ML-r2SCAN with spin–orbit coupling predicts that HfCaK2O4 (No. 10) has a conduction-band spin-splitting coefficient α of 0.0000 eV Å.
ML-r2SCAN with spin–orbit coupling predicts that InSiTe (No. 166) has a conduction-band spin-splitting coefficient α of 0.0000 eV Å.
ML-r2SCAN with spin–orbit coupling gives Sr6At2H3O3F (No. 12) a conduction-band spin-splitting coefficient α of 0.0000 eV Å.
ML-r2SCAN with spin–orbit coupling gives Cs2AsSeS2 (No. 12) a conduction-band spin-splitting coefficient α of 0.0000 eV Å.
ML-r2SCAN with spin–orbit coupling gives N8H12I2 (No. 15) a conduction-band spin-splitting coefficient α of 0.0000 eV Å.
ML-r2SCAN with spin–orbit coupling predicts that GaCu2ScSe4 (No. 121) has a conduction-band spin-splitting coefficient α of 0.0994 eV Å.
ML-r2SCAN with spin–orbit coupling predicts that C14H18O8 (No. 4) has a conduction-band spin-splitting coefficient α of 0.0172 eV Å.
ML-r2SCAN with spin–orbit coupling gives In3Te3H10C12N5O24 (No. 5) a conduction-band spin-splitting coefficient α of 0.1082 eV Å.
ML-r2SCAN with spin–orbit coupling predicts that BaTa2O11As2 (No. 166) has a conduction-band spin-splitting coefficient α of 0.0000 eV Å.
ML-r2SCAN with spin–orbit coupling predicts that Ba5Cd2As4Te2 (C2) has a conduction-band spin-splitting coefficient α of 0.1197 eV Å.
ML-r2SCAN with spin–orbit coupling gives Sn2Al7Rb4S2O8F29 (No. 15) a conduction-band spin-splitting coefficient α of 0.0000 eV Å.
ML-r2SCAN with spin–orbit coupling predicts that Li5KTe3PO10 (No. 15) has a conduction-band spin-splitting coefficient α of 0.0000 eV Å.
ML-r2SCAN with spin–orbit coupling gives K2BeZrSe4 (P2/m) a conduction-band spin-splitting coefficient α of 0.0000 eV Å.
ML-r2SCAN with spin–orbit coupling gives PbCdRb2Cl6 (No. 14) a conduction-band spin-splitting coefficient α of 0.0000 eV Å.
ML-r2SCAN with spin–orbit coupling predicts that Tl3Rb2I5 (No. 12) has a conduction-band spin-splitting coefficient α of 0.0000 eV Å.
ML-r2SCAN with spin–orbit coupling predicts that RbNaN2O6 (No. 15) has a conduction-band spin-splitting coefficient α of 0.0000 eV Å.
ML-r2SCAN with spin–orbit coupling gives C9H13Se5O3 (No. 2) a conduction-band spin-splitting coefficient α of 0.0000 eV Å.
ML-r2SCAN with spin–orbit coupling predicts that HgCsP (No. 129) has a conduction-band spin-splitting coefficient α of 0.0000 eV Å.
ML-r2SCAN with spin–orbit coupling predicts that ZnAg2GeSe2S2 (No. 42) has a conduction-band spin-splitting coefficient α of 0.2421 eV Å.
ML-r2SCAN with spin–orbit coupling gives Gd3GeO5N (No. 36) a conduction-band spin-splitting coefficient α of 0.0575 eV Å.
ML-r2SCAN with spin–orbit coupling gives Pb3As2O8 (No. 166) a conduction-band spin-splitting coefficient α of 0.0000 eV Å.
ML-r2SCAN with spin–orbit coupling gives KAg3Se2O6 (No. 147) a conduction-band spin-splitting coefficient α of 0.0000 eV Å.
ML-r2SCAN with spin–orbit coupling predicts that SnRbS4 (No. 14) has a conduction-band spin-splitting coefficient α of 0.0000 eV Å.
ML-r2SCAN with spin–orbit coupling predicts that Tl2Sc2K3FrF12 (No. 225) has a conduction-band spin-splitting coefficient α of 0.0000 eV Å.